Estimates from a network trained on simulations for materials that may not exist (not simulated directly).

When Y3GeAu2In3 (P-62m) is calculated with ML-r2SCAN, the plasma frequency is 2.73 eV.

We ran ML-HSE06 on CaY2B4PbO12 (C2/m) and found that its estimated band gap is 3.52 eV.

When the (113) surface of TaV2W3 (P4/mmm) is calculated with ML-RPBE, the adsorption energy of H by RPBE is -0.84 eV.

When the (10-1) facet of rubidium chromium vanadium oxide RbCrV2O7 (P21/c) is calculated with ML-r2SCAN+U, the surface energy is 0.65 J/m2.